Estimates, from a fitted model

# ML-estimated volume modulus [gigapascals]; ML-estimated heat conductivity [W/m·K]
Ba3Pb2ClF13 is 41.8 0.71
MgSb2 is 34.5 3.3
Ca2.98Mg0.02Sc1.96Al0.04Ge3O12 is 138 4.5
Sr3Mn6Al2WO18 is 126 2.3
gallium hydride GaH is 23.9 10
HfC0.8703Si0.0967 is 222 27
RbBaB5O9 (P21/c) is 37.3 2.5
CS0.06O1.94 is 7.3 4.5